Machine-learning estimates for possibly hypothetical materials (not calculations).

glassy C87F13 (density 3.081 g/cm³) by ML-r2SCAN+rVV10 (remark: a learned potential made the glass) => Young's modulus of elasticity 636 GPa
monolayer Bi2Te3 on MoSi2(110) by ML-r2SCAN+rVV10 with HSE06 band edges (remark: this method failed a lab check) => Φ_Bn -0.7 eV
tetragonal Mg8Zr in I4/mmm, tetragonal by ML-r2SCAN+rVV10 => predicted energy gap 0.0 eV
Hg in the Al matrix (T = 750 K) by ML-r2SCAN meta-GGA => ΔG_seg at grain boundaries -0.4 eV
Ni(111) on CdF2(111) (fluorite structure) by ML-r2SCAN+rVV10 with HSE06 band edges => Φ_Bn 0.5 eV
glassy Ga0.95Zn0.05O0.59N0.59 by ML-r2SCAN+rVV10 (remark: a learned potential made the glass) => Young's modulus of elasticity 132 GPa
orthorhombic Ga2O5 in Cmc21, orthorhombic by ML-r2SCAN and r2SCAN+rVV10 => ε_∞ 3.3
Al0.5625Ga0.4375As/In0.4375Al0.25Ga0.3125P on InP(001) by ML-HSE06 + spin-orbit coupling (remark: this method failed a lab check) => E_c(In0.4375Al0.25Ga0.3125P) - E_c(Al0.5625Ga0.4375As) -0.1 eV
Ir5Cu4Si4 in I4/m, Cu and Si on each other's sites, charge: 0 by ML-r2SCAN meta-GGA => energy required to interchange two atoms on nearby lattice sites 1.1 eV
ZnCaZr8(PO4)12 in P-1 by ML-r2SCAN meta-GGA => effective mass of electrons 18 m_e
glassy Si0.71B0.21Al0.08O1.641N0.143 by ML-r2SCAN+rVV10 (remark: a learned potential made the glass) => ρ 2.2 g/cm^3
NbV2Cr3MoO14 in P3 by ML-r2SCAN+U => m_h* 6 m_e
tetragonal Sr3CoON2 in P4/mmm, tetragonal by ML-r2SCAN meta-GGA => static dielectric constant 18
triclinic Cd3Co6Si3B2Te12S3 in P1, triclinic by ML-r2SCAN+rVV10 => average linear thermal expansion coefficient at 300 K 8 ppm/K
two-layer AsSe slab by ML-r2SCAN+rVV10 (remark: this method failed a lab check) => interlayer separation energy 0.30 J/m2
Ti2CrNi in Fm-3m by ML-r2SCAN, from the Fermi surface => average plasma frequency ω_p 3.5 eV